We used a machine-learned model to estimate what the named method would give for every value below; these are not calculations or measurements. Some random noise has been added.

With the ML-estimated r²SCAN+rVV10 functional, the work of separation (relaxed, with the impurity staying on whichever surface gives the lower energy) for a film of tin(100) on MnP-structured platinum silicide (111) with a sheet density of 1.1e15 Si atoms per cm² at the interface (remark: this method has passed no lab check, and failed one on pairs that react) works out to 1.4 J/m².
Q: What is the ML-estimated r²SCAN work of separation for the palladium(001)/O-terminated delafossite-structured PtCoO2(0001) interface after the addition of H at 4.9 atoms per nm² (remark: not checked against measurements)? A: 0.6 J/m².
For the gold(001)/α-MoB-structured tungsten monoboride (112) interface with 1.2e15 atoms/cm² of C (remark: this method has passed no lab check, and failed one on pairs that react), the work of separation after relaxation expected from ML-estimated r²SCAN+rVV10 is 1.27 J/m².
We consider iridium(111) in contact with silicon nitride (0001) (α-silicon nitride type) across an interface containing 1.9e14 B atoms per square centimetre (remark: not checked against measurements), for which the ML-estimated r²SCAN work of adhesion (energy per area to part the interface into relaxed surfaces, leaving the impurity where the energy is lower) is 2.0 J/m².
Here the relaxed separation work (lower of the values for leaving the impurity on the film or on the substrate) for rhodium(111) deposited over S at 9.7 atoms per nm² on orthorhombic perovskite-structured lanthanum scandate (001) (remark: this method failed a lab check: a work of adhesion's change between two substrates) is given by ML-estimated r²SCAN+rVV10 as 0.4 J/m².
The value we adopt for the ML-estimated r²SCAN relaxed work of separation (impurity left on the energetically preferred surface) of titanium nitride (001)/C-terminated ζ-Fe2N-structured ditungsten carbide (110) with 7.5 atoms/nm² of O between film and substrate (remark: not checked against measurements) is 1.2 J/m².
According to ML-estimated r²SCAN, the work of adhesion (energy per area to part the interface into relaxed surfaces, leaving the impurity where the energy is lower) for an overlayer of zinc(0001) on CrB-structured niobium monoboride (111) with H impurities at 9.7e14 cm⁻² at the buried interface (remark: not checked against measurements) equals 1.1 J/m².
For a system consisting of the Al3Sc(111)/titanium disilicide (111) (C54 type) junction incorporating a sheet density of 1.2e15 S atoms per cm² (remark: this method has passed no lab check, and failed one on pairs that react), the ML-estimated r²SCAN+rVV10 relaxed work of adhesion is 1.5 J/m².
Our ML-estimated r²SCAN+rVV10 estimate of the work of separation for the interface between gold(001) and Hf-terminated orthorhombic perovskite-structured strontium hafnate (101) containing 7.5 atoms/nm² of H (remark: this method failed a lab check: a work of adhesion's change between two substrates) is about 1.11 J/m².
Question: For an interface holding 3.6 atoms of H per square nanometre between molybdenum(110) and pseudobrookite-structured tantalum(V) nitride (110) (remark: not checked against measurements), what is the relaxed interfacial work of separation in ML-estimated r²SCAN? Answer: 1.87 J/m².
For rock salt-structured sodium chloride (001) covered first with 1.1e15 atoms/cm² of O and then with tantalum(110) (remark: not checked against measurements), ML-estimated r²SCAN gives the work of adhesion (energy per area to part the interface into relaxed surfaces, leaving the impurity where the energy is lower) as about 0.3 J/m².
Property: relaxed work of adhesion; system: rock salt-structured tantalum carbide (001) coated with CuAu(101), with a sheet density of 3.8e14 S atoms per cm² at the boundary (remark: this method has passed no lab check, and failed one on pairs that react); ML-estimated r²SCAN+rVV10 value: 0.86 J/m².
The entry for iridium(001) on antifluorite-structured sodium oxide (111) with Al at an areal density of 5.8 nm^-2 between them (remark: not checked against measurements) records the ML-estimated r²SCAN relaxed work of separation (cost per unit area of detaching the film, with the impurity on the more favourable face) as 2.2 J/m².
In the ML-estimated r²SCAN+rVV10 description of the tin(100)/V-terminated 211 MAX-structured vanadium aluminum carbide (0001) interface with an amount of C equivalent to 1 ML (remark: this method has passed no lab check, and failed one on pairs that react), the work of separation after relaxation is 1.5 J/m².
The ML-estimated r²SCAN+rVV10 prediction for the relaxed work of adhesion of CuZn(110) on Zr-terminated 211 MAX-structured zirconium tin carbide (0001) with C at 10.2 atoms per nm² trapped beneath the film (remark: this method has passed no lab check, and failed one on pairs that react) is about 2.8 J/m².
The ML-estimated r²SCAN prediction for the relaxed adhesion energy (work per area to split the interface, minimized over which surface keeps the impurity) of the ruthenium(0001)/litharge-structured lead(II) oxide (001) junction incorporating S at a dose of 1.4e15 cm^-2 (remark: not checked against measurements) is about 0.03 J/m².
As for an overlayer of nickel(111) on spinel-structured magnesium gallate (001) with Al impurities at 9.4e14 cm⁻² at the buried interface (remark: not checked against measurements), the relaxed separation work with ML-estimated r²SCAN comes out at about 1.7 J/m².
ML-estimated r²SCAN+rVV10 relaxed work of separation for calcium(111)/aluminium diboride-structured scandium diboride (10-11) with S at 10.3 atoms per nm² between film and substrate (remark: this method has passed no lab check, and failed one on pairs that react): 1.1 J/m².
